Estimated by a model fitted to DFT

{"compound": "zinc-blende InP", "space_group": "F-43m", "system": "Li_In-N_P pair", "method": "ML-predicted HSE06", "energy released by the reaction Li_In(-2) + N_P(0) → Li_In–N_P(-2) [eV]": 0.32}
{"compound": "In0.5Ga0.5As, with In and Ga in alternate (001) planes (the real alloy is mostly random)", "system": "Ge_In-Sc_In complex", "method": "surrogate HSE06", "binding energy when E_F lies at the conduction band's bottom [eV]": -0.03}
{"compound": "4H-SiC", "system": "single Be atom replacing Si next to Re substituting for C", "method": "estimated HSE06", "binding energy with the Fermi level at the conduction band's bottom [eV]": 1.79}
{"compound": "cubic diamond (C)", "system": "P occupying one C site with K on the C sublattice as its nearest neighbour", "method": "ML-predicted HSE06", "charge-neutral pair binding energy [eV]": 5.32}
{"compound": "h-BN", "space_group": "P63/mmc", "system": "In substituting for B immediately neighbouring O occupying one N site", "method": "ML-HSE06", "binding energy (Fermi level at the valence band's top) [eV]": 1.27}
{"compound": "α-Al2O3", "system": "P atom occupying an O site paired with a P atom occupying an O site", "method": "estimated HSE06", "binding energy, neutral complex from neutral partners [eV]": 2.22}
{"compound": "monoclinic HfO2", "space_group": "P21/c", "system": "nearest-neighbor pair of a cobalt atom at an interstitial site and substitutional silicon on the hafnium sublattice", "method": "surrogate HSE06", "binding energy (attraction positive) for Si_Hf(0) + Co_i(0) → Si_Hf–Co_i(0) [eV]": 1.24}
{"compound": "germanium", "system": "interstitial Mn next to interstitial Mn", "method": "ML-HSE06", "binding energy for Mn_i(+1) + Mn_i(+1) → Mn_i–Mn_i(+2) [eV]": 0.79}
{"compound": "SiGe, ordered as zinc blende (the real alloy is random)", "system": "extra, interstitial cobalt atom paired with an O_i interstitial", "method": "ML-HSE06", "complex binding energy for total charge 0 [eV]": 0.37}
{"compound": "anatase TiO2", "system": "first-neighbour pair formed by an extra Mn atom between lattice sites and H at an interstitial site", "method": "surrogate HSE06", "binding energy of the pair in charge state +5 [eV]": -0.19}
{"compound": "rutile SnO2", "system": "Y on the Sn sublattice immediately neighbouring one Sc atom in place of a host Sn atom", "method": "ML-estimated HSE06", "binding energy associated with Sc_Sn(0) + Y_Sn(0) → Sc_Sn–Y_Sn(0) [eV]": 0.87}
{"compound": "c-Si", "system": "B substituting for Si and the Be-on-Si substitution side by side", "method": "ML-predicted HSE06", "binding energy of the pair in charge state -2 [eV]": -0.48}
{"compound": "monoclinic ZrO2", "space_group": "P21/c", "system": "Cd on Zr's site next to O on Zr's site", "method": "surrogate HSE06", "binding energy (positive if they attract) (Cd_Zr(-2) + O_Zr(+1) → Cd_Zr–O_Zr(-1)) [eV]": 0.95}
{"compound": "zinc-blende AlAs", "system": "Si at an As site paired with Sr substituting for Al", "method": "surrogate HSE06", "complex binding energy with E_F at the valence band's top [eV]": 0.77}
{"compound": "rock-salt MgO", "system": "interstitial N atom directly beside the Mn_i defect", "method": "ML-HSE06", "binding energy with pair and constituents neutral [eV]": 2.95}
{"compound": "β-Ga2O3", "system": "complex of a Cl_O substitution and an Y atom occupying a Ga site", "method": "ML-HSE06", "binding energy (attraction positive) for Cl_O(+1) + Y_Ga(0) → Cl_O–Y_Ga(+1) [eV]": -0.15}
{"compound": "rhombohedral LaAlO3", "system": "Fe on the La site paired with Mg on the Al site", "method": "ML-estimated HSE06", "binding energy for E_F pinned at the conduction band's bottom [eV]": -0.17}
{"compound": "zinc-blende ZnTe", "system": "Be_Zn-Cl_Te pair", "method": "ML-HSE06", "fixed-charge binding energy for Be_Zn(0) + Cl_Te(-1) → Be_Zn–Cl_Te(-1) [eV]": 0.25}
{"compound": "wurtzite AlN", "space_group": "P63mc", "system": "Mo_Al-Li_i complex", "method": "surrogate HSE06", "binding energy (Fermi level at the conduction band's bottom) [eV]": 1.87}
{"compound": "α-quartz SiO2", "system": "complex of the Si vacancy and a C interstitial", "method": "ML-predicted HSE06", "fixed-charge binding energy for v_Si(-4) + C_i(0) → v_Si–C_i(-4) [eV]": 2.36}
{"compound": "HfZrO4", "space_group": "Pc", "system": "substitutional aluminum on the hafnium sublattice paired with a potassium atom at an interstitial site, an ordered alloy", "method": "ML-estimated HSE06", "energy released by the reaction Al_Hf(-1) + K_i(+1) → Al_Hf–K_i(0) [eV]": 0.86}
{"compound": "crystalline InGaZnO4, with Ga and Zn ordered in rows", "system": "one Ba atom in place of a host Zn atom and an interstitial H atom on neighbouring sites", "method": "surrogate HSE06", "fixed-charge binding energy for Ba_Zn(0) + H_i(+1) → Ba_Zn–H_i(+1) [eV]": 0.31}
{"compound": "zinc-blende GaP", "system": "one Li atom in place of a host Ga atom and N on the P sublattice side by side", "method": "ML-predicted HSE06", "E_B (neutral) [eV]": 0.68}
{"compound": "beta-Si3N4", "space_group": "P63/m", "system": "C_N-Y_Si pair", "method": "ML-estimated HSE06", "binding energy (positive if they attract) (C_N(+1) + Y_Si(-1) → C_N–Y_Si(0)) [eV]": 0.92}
{"compound": "zinc-blende GaAs", "space_group": "F-43m", "system": "Ca_Ga substitutional defect adjacent to the Cu-on-Ga substitution", "method": "ML-predicted HSE06", "binding energy (positive if they attract) (Ca_Ga(-1) + Cu_Ga(0) → Ca_Ga–Cu_Ga(-1)) [eV]": 0.16}
{"compound": "zinc-blende ZnS", "system": "Br at a site normally held by S with Sr at a site normally held by Zn as its nearest neighbour", "method": "ML-HSE06", "stabilization energy of the pair in Br_S(+1) + Sr_Zn(0) → Br_S–Sr_Zn(+1) [eV]": 0.19}
{"compound": "bixbyite In2O3", "system": "Ca at a site normally held by In and Be occupying one In site side by side", "method": "ML-estimated HSE06", "binding energy (positive if they attract) (Be_In(+1) + Ca_In(-1) → Be_In–Ca_In(0)) [eV]": 1.1}
{"compound": "wurtzite gallium nitride", "system": "defect pair of a lithium interstitial and a vanadium interstitial", "method": "ML-estimated HSE06", "pair binding energy (positive = bound) for neutral pair from neutral constituents [eV]": 0.51}
{"compound": "α-SnO", "space_group": "P4/nmm", "system": "As_O substitution paired with P in place of one Sn atom", "method": "ML-HSE06", "binding energy (positive if they attract) (As_O(-1) + P_Sn(+1) + 2 h⁺ → As_O–P_Sn(+2)) [eV]": 1.07}
{"compound": "tetragonal SrTiO3", "system": "C on the O sublattice adjacent to one Re atom in place of a host Sr atom", "method": "ML-HSE06", "complex binding energy, C_O(+4) + Re_Sr(+1) → C_O–Re_Sr(+5) [eV]": 1.14}
{"compound": "bulk 2H-MoS2", "system": "lutetium in place of one molybdenum atom beside substitutional chlorine on the sulfur sublattice", "method": "estimated HSE06", "energy gain upon Cl_S(0) + Lu_Mo(-1) → Cl_S–Lu_Mo(-1) [eV]": 0.33}
{"compound": "zinc-blende ZnSe", "space_group": "F-43m", "system": "first-neighbour pair formed by the As-on-Zn substitution and the C-on-Zn substitution", "method": "estimated HSE06", "binding energy, neutral complex from neutral partners [eV]": 0.7}